Neural-network predictions (not calculations)

Calculations on Cs3SrCa2F9 (P-3m1, No. 164) with ML-r2SCAN yield an effective hole mass of 9.4 m_e.
With ML-r²SCAN+rVV10, we obtain for Zn2BrClF2 (P4mm, No. 99) an effective hole mass of 1.65 m_e.
Calculations on CdInSbTe (Pmn2_1, No. 31) with ML-r2SCAN yield an effective hole mass of 0.40 m_e.
With ML-r2SCAN, we obtain for YZn3As3 (P6_3/mmc, No. 194) an effective hole mass of 0.34 m_e.
With ML-r²SCAN, averaged at 300 K, over all directions, we obtain for SrCa5Al3N7 (Cc, No. 9) an average hole effective mass of 2.88 m_e.
Calculations on K2VOF5 (I4mm, No. 107) with ML-r2SCAN yield an effective hole mass of 12.7 m_e.
With ML-r2SCAN, we obtain for CaRhIO6 (P-31c, No. 163) an effective hole mass of 6.6 m_e.
With ML-r2SCAN, we obtain for Na6ZnS4 (P6_3mc, No. 186) an effective hole mass of 2.35 m_e.
Calculations on V3O5 (P1, No. 1) with ML-r²SCAN+U yield an effective hole mass of 4.9 m_e.
Calculations on Tl(H2)(SH) (Pmc2_1, No. 26) with ML-r²SCAN+rVV10 yield an effective hole mass of 0.80 m_e.
With ML-r2SCAN, we obtain for BaPtH6 (R-3m, No. 166) an effective hole mass of 0.81 m_e.
Calculations on Ra2YPaO6 (Fm-3m, No. 225) with ML-r2SCAN yield an effective hole mass of 1.54 m_e.
Calculations on CaLaAsS (Pmmn, No. 59) with ML-r²SCAN+rVV10 yield an effective hole mass of 0.55 m_e.
With ML-r2SCAN, we obtain for GeO2(TeO3) (Cc, No. 9) an effective hole mass of 4.5 m_e.
With ML-r2SCAN, we obtain for Mg2OSe (Cmc2_1, No. 36) an effective hole mass of 1.07 m_e.
Calculations on Ca4N2AtF (R-3m, No. 166) with ML-r2SCAN yield an effective hole mass of 4.0 m_e.
With ML-r2SCAN, we obtain for Sr2Mg10AlN9 (C2/c, No. 15) an effective hole mass of 2.64 m_e.
With ML-r2SCAN, we obtain for CdAl2Se4 (Fd-3m) an effective hole mass of 0.83 m_e.
With ML-r2SCAN, we obtain for BaHfWO6 (Pna2_1, No. 33) an effective hole mass of 4.9 m_e.
Calculations on C26H34N4O6S2 (P-1, No. 2) with ML-r²SCAN+rVV10 yield an effective hole mass of 10.6 m_e.
Calculations on SrRbRhF6 (P312, No. 149) with ML-r2SCAN yield an effective hole mass of 44 m_e.
With ML-r²SCAN+U, we obtain for Sc2AlVO6 (R3, No. 146) an effective hole mass of 17.0 m_e.
With ML-r²SCAN+rVV10, we obtain for Ba2Zn4Hg4Se5S5 (Cc) an effective hole mass of 0.98 m_e.
Calculations on C16H15NOS (P1, No. 1) with ML-r²SCAN+rVV10 yield an effective hole mass of 9.4 m_e.